Machine-learning estimates for real and hypothetical materials (not simulated directly).

Compound & Space group & Case & Theory & Remark & Result \\
\hline
Cr solute in Ir at 700 K & - & - & ML-r2SCAN & - & grain-boundary segregation free energy ΔG$_{seg}$ -0.11 eV \\
Ta$_{10}$Si$_9$AgIr$_2$ & #12 & - & ML-r2SCAN & - & ω$_p$ 2.43 eV \\
Pd (111) bonded to MoB (110) & - & - & ML-r²SCAN+rVV10 & this method failed a lab check & interfacial cleavage energy 4.04 J/m² \\
Ag$_2$Fe$_2$ZrO$_5$ & #12 & - & ML-r²SCAN+U+rVV10 & - & estimated band-gap energy 0.93 eV \\
K$_2$HfSnS$_4$ & #36 & - & ML-r²SCAN+rVV10 & - & E$_{form}$ -1.42 eV atom⁻¹ \\
LaCrF6 & Fm-3m & - & ML-r²SCAN+U & - & shear modulus 28.3 GPa \\
monolayer HfS2 on In(001) & - & - & ML-r²SCAN+rVV10 & - & energy per unit area to separate the interface into unrelaxed slabs 0.45 J/m² \\
AgZn$_6$Al$_3$ & #164 & (01$\bar{1}$4) surface & ML-r2SCAN & - & specific surface energy 0.73 J/m² \\
Sr$_2$Sc$_2$(B$_2$O$_5$)(BO$_3$)$_2$ & #15 & B vacancy & ML-HSE06 & further charges may be stable & transition level ε(1+/0) measured from the VBM 1.75 eV \\
CdSe (0001) covered by VPd$_2$ & - & - & ML-r2SCAN & - & interface energy per unit area 0.62 J/m² \\
LiTi3Mn3In2N7 & R3m & - & ML-r2SCAN & - & compression modulus 143 GPa \\
NaInAs2O7 & C2/c & Na on As's site, in the growth that favours it most & ML-r²SCAN with HSE06 band edges & further charges may be stable & defect formation energy E^f for a mid-gap Fermi level 5.54 eV \\
RbLiTl$_2$TeIF$_5$ & #1 & - & ML-r2SCAN & - & E$_{form}$ -2.13 eV atom⁻¹ \\
In (101) bonded to Ti-terminated PbTiO$_3$ (100) & - & - & ML-r²SCAN+rVV10 & this method failed a lab check & interfacial cleavage energy 0.69 J/m² \\
amorphous Al-doped TeO$_2$ (11 cation % Al) & - & - & ML-r²SCAN with HSE06's shift & a learned potential made the glass; this method failed a lab check & estimated Tauc gap 3.61 eV \\
ordered In$_{0.25}$Ga$_{0.75}$P & #8 & In vacancy & ML-r²SCAN with HSE06 band edges & further charges may be stable & transition level ε(1+/0) measured from the VBM 0.66 eV \\